tetragonal Pb [I4₁/amd, #141], isolated Ga solute atom; ML-r²SCAN; impurity solution energy relative to its pure element: 0.3 eV
hexagonal Nb [P6₃/mmc, #194], isolated Ge solute atom; ML-r²SCAN; impurity solution energy relative to its pure element: -1.1 eV
cubic Pd [I-43m, #217], isolated Cu solute atom; ML-r²SCAN; impurity solution energy relative to its pure element: -0.2 eV
hexagonal Hf [P6₃/mmc, #194], isolated Sc solute atom; ML-r²SCAN; impurity solution energy relative to its pure element: 0.0 eV